Estimated by a model fitted to DFT

cubic PtSn$_{2}$(111)/fluorite-type PrH$_{2}$(110) junction by ML-r2SCAN+rVV10 -> work of separation 1.38 J m⁻²
C15 ZrW$_{2}$(110)/cubic RuAl(110) junction by ML-r2SCAN+rVV10 -> work of separation 4.76 J m⁻²
fcc Pd(100)/PbFCl-type BaHCl(101) junction by ML-r2SCAN+rVV10 (remark: this method failed a lab check: work of separation) -> work of separation 1.41 J m⁻²
Sc(0001) bonded to cubic perovskite-type SrMoO$_{3}$(110) by ML-r2SCAN+rVV10 (remark: this method has passed no lab check, and failed one on pairs that react) -> work of separation 3.33 J m⁻²
hexagonal TaB$_{2}$(0001)/tetragonal Cr$_{5}$B$_{3}$(112) junction by ML-r2SCAN+rVV10 -> work of separation 5.54 J m⁻²
cubic SrHg(110)/CdSb-type ZnAs(010) junction by ML-r2SCAN+rVV10 (remark: this method failed a lab check: work of separation) -> work of separation 1.43 J m⁻²
orthorhombic PtO$_{2}$(110)/rhombohedral Ba$_{2}$BiSbO$_{6}$(01$\bar{1}$2) junction by ML-r2SCAN+rVV10 -> work of separation 1.19 J m⁻²
Fm-3m CoSi2(110) on F-43m TmNiSb(110) by ML-r2SCAN+rVV10 (remark: this method failed a lab check: work of separation) -> work of separation 2.62 J m⁻²